Estimated by a model fitted to DFT

crystal & symmetry & system & method & remark & result \\
\hline
monoclinic HfO$_2$ & P2$_1$/c, monoclinic & defect pair of the Na interstitial and C substituting for O & ML-hybrid DFT (HSE06) & shallow levels aren't counted & acceptor ionization energy (-/0) 2.76 eV \\
4H-SiC & - & defect pair of the Li interstitial and S substituting for C & ML-hybrid DFT (HSE06) & shallow levels aren't counted & ε(+/3+) − E$_v$ 1.7 eV \\
α-Al$_2$O$_3$ & - & defect pair of Mn substituting for Al and C substituting for O & ML-estimated hybrid DFT (HSE06) & shallow levels aren't counted & ε(3+/4+) − E$_v$ 1.36 eV \\